| Compound | Method | Remark | Formation energy per atom (E_form) [eV per atom] |
|---|---|---|---|
| amorphous 58.4ZnO–22.7In2O3–7.1Ga2O3–11.7SiO2 (mol%) | ML-r2SCAN+rVV10 | a learned potential made the glass | -1.9 |
| amorphous 73.4SiO2–18.3K2O–8.3GeO2 (mol%) | ML-r2SCAN+rVV10 | a learned potential made the glass | -2.8 |